# Output of a DFT surrogate (not calculations)

Ba9As2Se6 (C2/m); ML-r2SCAN (remark: without LO-TO splitting); highest zone-center phonon: 153 cm⁻¹
MnMgCo2F8 (Amm2); ML-r2SCAN+U (remark: without LO-TO splitting); highest zone-center phonon: 518 cm⁻¹
Mg2InSbN4 (Pc); ML-r2SCAN (remark: without LO-TO splitting); highest zone-center phonon: 695 cm⁻¹
NiWB2O7 (P1); ML-PBEsol+U (remark: without LO-TO splitting); highest zone-center phonon: 1276 cm⁻¹
Y2Mg2ScMnGa (P3); ML-r2SCAN (remark: without LO-TO splitting); highest zone-center phonon: 256 cm⁻¹
TiAlRh (F-43m); ML-r2SCAN (remark: without LO-TO splitting); highest zone-center phonon: 318 cm⁻¹
CdAu2F8 (P4/mcc); ML-r2SCAN (remark: without LO-TO splitting); highest zone-center phonon: 623 cm⁻¹
Mg2Zn3Fe16Co3O32 (C2/m); ML-r2SCAN+U (remark: without LO-TO splitting); highest zone-center phonon: 677 cm⁻¹
NiTa2O6 (P-1); ML-r2SCAN (remark: without LO-TO splitting); highest zone-center phonon: 892 cm⁻¹
Ag6MgF12 (R-3); ML-r2SCAN (remark: without LO-TO splitting); highest zone-center phonon: 470 cm⁻¹
LuMg2Hf2F15 (R3c); ML-PBE0 (remark: without LO-TO splitting); highest zone-center phonon: 664 cm⁻¹
NaCaPaO4 (Imma); ML-r2SCAN (remark: without LO-TO splitting); highest zone-center phonon: 656 cm⁻¹